{"compound": "barium zirconium nitride BaZr4N6", "space_group": "Cmcm, orthorhombic", "method": "ML-r2SCAN", "hole density of states mass [m_e]": 2.8}
{"compound": "LiMg4Ag3Rh4Cl24", "space_group": "P-1, triclinic", "method": "ML-r2SCAN", "hole density of states mass [m_e]": 7}
{"compound": "In2SiF6", "space_group": "Fm-3m, cubic", "method": "ML-r2SCAN", "hole density of states mass [m_e]": 14}
{"compound": "KTlMnCl4", "space_group": "P21/m", "method": "ML-r2SCAN+U+rVV10", "hole density of states mass [m_e]": 6}